According to ML-HSEsol, Tl$_2$SCl$_6$ (space group Fm-3m, no. 225) (remark: without LO-TO splitting) has a highest-frequency Γ mode without LO–TO splitting of 366 cm-1.
At the ML-r²SCAN+U level, SrFe3O5 (space group Cmcm) (remark: without LO-TO splitting) shows a highest-frequency Γ mode without LO–TO splitting of 659 cm-1.
According to ML-r2SCAN, Ba$_7$Ti(BO$_3$)$_6$ (space group R-3, no. 148) (remark: without LO-TO splitting) has a highest-frequency Γ mode without LO–TO splitting of 1313 cm-1.
According to ML-r2SCAN, KNa$_2$PO$_4$ (space group Pmn2$_1$, no. 31) (remark: without LO-TO splitting) has a highest-frequency Γ mode without LO–TO splitting of 1054 cm-1.
At the ML-r²SCAN+rVV10 level, BaBr$_2$·6H$_2$O (space group P321, no. 150) (remark: without LO-TO splitting) shows a highest-frequency Γ mode without LO–TO splitting of 3761 cm-1.
According to ML-r2SCAN, Eu$_2$BiVO$_6$ (space group Cmc2$_1$, no. 36) (remark: without LO-TO splitting) has a highest-frequency Γ mode without LO–TO splitting of 782 cm-1.
At the ML-HSEsol level, GaAl$_4$As$_5$ (space group I-4, no. 82) (remark: without LO-TO splitting) shows a highest-frequency Γ mode without LO–TO splitting of 380 cm-1.
According to ML-r²SCAN+U, K3CoF6 (space group C2/m) (remark: without LO-TO splitting) has a highest-frequency Γ mode without LO–TO splitting of 516 cm-1.
At the ML-r2SCAN level, PdAg$_{15}$ (space group P-6m2, no. 187) (remark: without LO-TO splitting) shows a highest-frequency Γ mode without LO–TO splitting of 180 cm-1.
At the ML-r2SCAN level, ZnUB$_2$O$_7$ (space group Pbcm, no. 57) (remark: without LO-TO splitting) shows a highest-frequency Γ mode without LO–TO splitting of 1454 cm-1.
At the ML-r2SCAN level, YMoCl7 (space group P21) (remark: without LO-TO splitting) shows a highest-frequency Γ mode without LO–TO splitting of 364 cm-1.
According to ML-r²SCAN+U, Li$_2$MoSiO$_5$ (space group P4/nmm, no. 129) (remark: without LO-TO splitting) has a highest-frequency Γ mode without LO–TO splitting of 995 cm-1.
At the ML-PBE0 level, Dy$_2$ZnTiO$_6$ (space group P2$_1$/c, no. 14) (remark: without LO-TO splitting) shows a highest-frequency Γ mode without LO–TO splitting of 695 cm-1.
According to ML-r2SCAN, Co$_{21}$Ga$_2$B$_6$ (space group Fm-3m, no. 225) (remark: without LO-TO splitting) has a highest-frequency Γ mode without LO–TO splitting of 575 cm-1.
At the ML-r²SCAN+U level, Ni2Sn3O8 (space group R-3m) (remark: without LO-TO splitting) shows a highest-frequency Γ mode without LO–TO splitting of 657 cm-1.
According to ML-r2SCAN, W$_2$Re$_2$Al$_3$ (space group I4/mmm, no. 139) (remark: without LO-TO splitting) has a highest-frequency Γ mode without LO–TO splitting of 389 cm-1.
According to ML-r2SCAN, CdAg$_2$GeSeS$_3$ (space group P1, no. 1) (remark: without LO-TO splitting) has a highest-frequency Γ mode without LO–TO splitting of 371 cm-1.
According to ML-r²SCAN+rVV10, Ca$_5$Te$_4$Se (space group Immm, no. 71) (remark: without LO-TO splitting) has a highest-frequency Γ mode without LO–TO splitting of 217 cm-1.
According to ML-PBEsol+U, ZrNi$_2$IrF$_{12}$ (space group R3, no. 146) (remark: without LO-TO splitting) has a highest-frequency Γ mode without LO–TO splitting of 646 cm-1.
At the ML-r2SCAN level, ScAgOS (space group P4bm, no. 100) (remark: without LO-TO splitting) shows a highest-frequency Γ mode without LO–TO splitting of 557 cm-1.
At the ML-r2SCAN level, MgB2O4 (space group P42/mbc) (remark: without LO-TO splitting) shows a highest-frequency Γ mode without LO–TO splitting of 1268 cm-1.
At the ML-r2SCAN level, Zn4FeSe5 (space group Fmmm) (remark: without LO-TO splitting) shows a highest-frequency Γ mode without LO–TO splitting of 246 cm-1.
According to ML-r2SCAN, RbCu$_4$Si$_2$Bi$_5$S$_{14}$ (space group P2/m, no. 10) (remark: without LO-TO splitting) has a highest-frequency Γ mode without LO–TO splitting of 537 cm-1.
According to ML-r2SCAN, PrRu₂Si₂ (space group No. 139) (remark: without LO-TO splitting) has a highest-frequency Γ mode without LO–TO splitting of 389 cm-1.
According to ML-r²SCAN+rVV10, BaAg$_2$GeSe$_4$ (space group I222, no. 23) (remark: without LO-TO splitting) has a highest-frequency Γ mode without LO–TO splitting of 277 cm-1.
According to ML-r²SCAN+rVV10, Al2Te2Se (space group Imm2) (remark: without LO-TO splitting) has a highest-frequency Γ mode without LO–TO splitting of 393 cm-1.
At the ML-r2SCAN level, Ba$_2$MoO$_5$ (space group Cmc2$_1$, no. 36) (remark: without LO-TO splitting) shows a highest-frequency Γ mode without LO–TO splitting of 898 cm-1.
At the ML-HSEsol level, LaBiO$_2$Te (space group Cmcm, no. 63) (remark: without LO-TO splitting) shows a highest-frequency Γ mode without LO–TO splitting of 493 cm-1.
According to ML-r2SCAN, YNbB$_4$ (space group Pbam, no. 55) (remark: without LO-TO splitting) has a highest-frequency Γ mode without LO–TO splitting of 843 cm-1.
At the ML-r²SCAN+rVV10 level, BiCu$_2$AsS$_4$ (space group Pmn2$_1$, no. 31) (remark: without LO-TO splitting) shows a highest-frequency Γ mode without LO–TO splitting of 352 cm-1.
According to ML-r2SCAN, Li$_2$CdGeSe$_4$ (space group P-1, no. 2) (remark: without LO-TO splitting) has a highest-frequency Γ mode without LO–TO splitting of 355 cm-1.
According to ML-r2SCAN, BaScFeCuO$_5$ (space group P-1, no. 2) (remark: without LO-TO splitting) has a highest-frequency Γ mode without LO–TO splitting of 682 cm-1.